Estimated by a model fitted to DFT

{"formula": "4H-SiC", "sg": "P63mc", "case": "nearest-neighbor pair of Ti replacing a C atom and an As atom occupying a C site", "xc": "ML-predicted HSE06", "charge-neutral pair binding energy [eV]": 0.45}
{"formula": "monoclinic HfO2", "case": "nearest-neighbor pair of a H_i interstitial and a Cr atom at an interstitial site", "xc": "estimated HSE06", "pair binding energy at total charge -1 [eV]": 0.54}
{"formula": "θ-Al2O3", "case": "vacancy-mediated W_Al (V_Al partner), q = 0", "xc": "ML-HSE06", "migration energy [eV]": 3.04}